Formula & Functional & Remark & Result \\
\hline
interface of β-Al0.5In0.25Ga1.25O3 with β-Al1.5In0.25Ga0.25O3, strained to β-Al1.25In0.25Ga0.5O3 (−201) & an ML model of a dielectric-dependent hybrid + spin-orbit coupling & this method failed a lab check & CBO (β-Al1.5In0.25Ga0.25O3 relative to β-Al0.5In0.25Ga1.25O3) 0.7 eV \\
interface of β-Al0.5In0.25Ga1.25O3 with β-Al1.25In0.5Ga0.25O3, strained to β-Al0.5Ga1.5O3 (001) & an ML model of a dielectric-dependent hybrid + spin-orbit coupling & this method failed a lab check & CBO (β-Al1.25In0.5Ga0.25O3 relative to β-Al0.5In0.25Ga1.25O3) 0.2 eV \\
LaGaO3/Sr0.5Ca0.5Zr0.5Hf0.5O3 on NaNbO3(001) & an ML model of a dielectric-dependent hybrid + spin-orbit coupling & this method failed a lab check & CBO (Sr0.5Ca0.5Zr0.5Hf0.5O3 relative to LaGaO3) 0.1 eV \\
interface of La0.5Bi0.5Ga0.25Sc0.75O3 with PbSnO3, strained to NaTa0.5Sb0.5O3 (001) & an ML model of a dielectric-dependent hybrid + spin-orbit coupling & this method failed a lab check & CBO (PbSnO3 relative to La0.5Bi0.5Ga0.25Sc0.75O3) -0.9 eV \\